Task: estimate the ML-DFT (r2SCAN) result for Y₂TiAg [P4/mmm, #123].
Answer: plasma frequency 2.6 eV

Q: What does ML-r2SCAN with HSE06 band edges give for Ga on S's site in ZnS [P63mc] (remark: further charges may be stable)?
A: The ε(0/1-) − Ev is 2.2 eV.

Q: What does ML-DFT (r2SCAN) give for Gd₃TaAl₂RuO₁₂ [C222, #21]?
A: The predicted electronic band gap is 0.7 eV.

Q: What does ML-r2SCAN+rVV10 give for a-Sb₆₅Ge₁₆Sn₅Se₁₄ (remark: a learned potential made the glass)?
A: The E-modulus is 35 GPa.

Q: What does ML-r2SCAN+rVV10 give for amorphous Fe42Al25Mg19B14 oxide (remark: a learned potential made the glass)?
A: The ΔEf is -2.6 eV atom⁻¹.

Q: What does ML-HSE06 + SOC give for the interface of Al₀.₄₃₇₅In₀.₅₆₂₅P with Ge, coherently strained to (001)-oriented GaAs (remark: this method failed a lab check)?
A: The band offset VBM(first layer) − VBM(second layer) is -1.2 eV.

Q: What does ML-DFT (r2SCAN) give for Ce₄Ni₃Pt [Pmm2, #25]?
A: The compression modulus is 70 GPa.

Q: What does ML-HSE06 + SOC give for InGeSiP [Pmc2₁, #26]?
A: The effective mass (holes) is 0.3 m_0.

Q: What does ML-DFT (r2SCAN) give for Y5InGa2 [I4/mcm]?
A: The plasma frequency is 1.7 eV.

Q: What does an ML model of the study of adsorption in HSE06+D4 (starting from r2SCAN's structures) give for a (101̄0)-oriented IrPtBi₄ surface [R3̄, #148]?
A: The energy of adsorption of sulfur from D4-corrected HSE06 is -0.5 eV.

Q: What does ML-DFT (r2SCAN) give for amorphous 33SiO₂-33ZnO-18WO₃-16GeO₂ (mol%) (remark: a learned potential made the glass)?
A: The static relative permittivity εr is 8.

Task: estimate the ML-DFT (r2SCAN) result for Tm₆Ta₅C₁₁ [C2/m, #12].
Answer: intrinsic resistivity at 300 K 55 μΩ·cm

Q: What does ML-DFT (r2SCAN) give for Pr₂Hf₃Ni₁₁P₇ [Pmmn, #59]?
A: The modulus of elasticity in shear is 85 GPa.

Task: estimate the ML-r2SCAN+rVV10 result for gallium sesquisulfide (Ga₂S₃) [R3̄m, #166] (at 300 K).
Answer: kL (no isotope scattering) 4 W m⁻¹ K⁻¹

Task: estimate the ML-DFT (r2SCAN) result for a (001)-oriented BaPtIn₆ surface [P4/mmm, #123].
Answer: E_surf 0.8 J/m2

Task: estimate the ML-DFT (r2SCAN) result for amorphous Te49La47Y4 oxynitride with 27% N (remark: a learned potential made the glass).
Answer: formation energy E_f -2.0 eV atom⁻¹

Q: What does ML-DFT (r2SCAN) give for LiGaSn [Cccm, #66]?
A: The compression modulus is 45 GPa.

Task: estimate the ML-r2SCAN0 result for V(O)⁰ in Ti₂O(SbO₄)₂ [Cmce, #64] (O-rich).
Answer: energy of formation 2.5 eV

Task: estimate the ML-r2SCAN+rVV10 result for SnCF₈ [P4̄2m, #111].
Answer: E_form -2.3 eV atom⁻¹

Task: estimate the ML-r2SCAN+rVV10 result for V(Cu)⁰ in Cu₂Te₂As₂Se [Pnnm, #58] (Cu-rich).
Answer: energy of formation 0.2 eV

Q: What does ML-DFT (r2SCAN) give for Rb₄Na₂As₃S₉ [C2/m, #12]?
A: The εs is 7.

Q: What does ML-HSE06 + SOC give for In0.1875Ga0.8125As0.25Sb0.75/AlAs0.125Sb0.875 on GaAs(001) (remark: this method failed a lab check)?
A: The band offset VBM(first layer) − VBM(second layer) is 0.4 eV.

Task: estimate the ML-HSE06 + SOC result for In0.5625Al0.4375As/In0.5Al0.5As0.75Sb0.25 on In0.25Al0.75As(001) (remark: this method failed a lab check).
Answer: band offset CBM(second layer) − CBM(first layer) 0.2 eV

Task: estimate the ML-DFT (r2SCAN) result for Ac₂YBiO₆ [P2₁/c, #14].
Answer: electronic part of the relative permittivity (εel) 4.8